Values estimated by a neural network for possibly hypothetical materials (not calculations)

With ML-r²SCAN+U shifted to the HSE06 gap, we obtain for Rb2Nb2O(AsO4)2 (Pnma) an Abbe's number of 21.7.

Calculations on rhombohedral strontium hexafluorogermanate (R-3) with ML-r²SCAN+U yield a ZPE of 54.1 meV/atom.

With ML-DFT (r2SCAN), we obtain for SrRuC (P-62m) an interband imaginary permittivity ε″ at 1 eV of 16.3.

With ML-r²SCAN+rVV10, we obtain for triclinic C15H15SiO4 (P-1) a cell volume per atom of 9.25 Å3/atom.

Calculations on triclinic SrCaAs2O7 (P-1) with ML-hybrid DFT (HSE06) yield a n of 1.69.

Calculations on P21/m HfS3(001) on C2/c GdNbO4(110), fit 2 with ML-r²SCAN+rVV10 with HSE06 band edges (remark: 4f levels left out) yield a conduction band lineup (film measured from the substrate) of -3.70 eV.

With ML-DFT (r2SCAN), we obtain for tetragonal Sr2Ir3AsAl4 (P-4m2) a solar absorptivity of the opaque material of 39.4 %.

With ML-r²SCAN+U+rVV10, we obtain for rhombohedral Sn3PdO8 (R-3m) a C33 of 72 GPa.